Estimates, from a fitted model

Columns: ML-estimated fundamental band gap [eV]; ML-estimated heat conductivity [W/(m K)]; ML-estimated Young's modulus [GPa]
AgAlBa2Te4 | 1.74 0.68 44
Cu1.95ZnGe0.37Si0.64S3.2Se0.8 (Pmn2_1) | 2.40 1.59 90
Al2BaS2 | 1.50 1.79 75
Na3.96Au0.04MgGe2Se6 | 2.46 0.69 39
Mg0.05Cr2Cd0.95S4 | 1.61 4.18 90
Be0.9Cd0.1Se | 3.75 10.4 110
Li2Al2SiO6 (Cc) | 7.65 4.72 150
La2Ho0.8Nd0.2NbO7 | 3.80 0.89 170